Machine-learning estimates, not calculations

- hexagonal BN, Co interstitial migration, q=0: ML-predicted r²SCAN migration barrier 0.14 eV
- ZnTe (F-43m), C on Te's site next to W on Zn's site: ML-estimated HSE06 E_bind (> 0 is attractive) for (C_Te–W_Zn)⁰ from C_Te²⁻ + W_Zn²⁺ 1.78 eV
- α-quartz SiO₂ (#154), Cuᵢ-Li_Si pair: ML-estimated HSE06 E_bind (> 0 is attractive) for neutral defects 7.77 eV
- monoclinic ZrO₂, Au interstitial migration, q=+1: ML-r²SCAN migration barrier 2.33 eV
- 4H-SiC (P63mc), B on C's site next to Mg on Si's site: ML-estimated HSE06 E_bind (> 0 is attractive) for Fermi energy at the conduction band edge -1.76 eV
- monoclinic ordered Hf₀.₅Zr₀.₅O₂ (#7), Ge_Hf-Br_O pair, alloy with ordered site occupancy: ML-predicted HSE06 (remark: shallow levels aren't counted) (3+/4+) CTL above the VBM 0.25 eV
- AlN, K_Al-Ag_Al pair: ML-estimated HSE06 (remark: shallow levels aren't counted) (-/0) CTL above the VBM 1.51 eV
- θ-Al₂O₃, Cᵢ-Ca_Al pair: ML-estimated HSE06 (remark: shallow levels aren't counted) (2+/3+) CTL below the CBM 6.41 eV